Surrogate-model predictions for known or invented materials:

[ML-r²SCAN+rVV10] C6H16Cl2B2Pd (space group Cc): hole DOS effective mass = 12.7 m₀
[ML-r²SCAN+rVV10] Tl2TcBr4Cl2 (space group C2/m): hole DOS effective mass = 2.96 m₀
[ML-r²SCAN+rVV10] Ca3Al4Sb6 (space group P63mc): hole DOS effective mass = 0.54 m₀
[ML-r2SCAN] Al3TiN4 (space group Pmn21): hole DOS effective mass = 6.7 m₀
[ML-r²SCAN+rVV10] Sr2H19C7I2N3 (space group R-3): hole DOS effective mass = 8.5 m₀
[ML-r²SCAN+rVV10] C3H3NO2Se2 (space group P21/c): hole DOS effective mass = 3.50 m₀
[ML-r2SCAN] Bi7Ta3O18 (space group P1): hole DOS effective mass = 5.4 m₀
[ML-r2SCAN] Li6Mg12P4S5I16 (space group P21): hole DOS effective mass = 4.8 m₀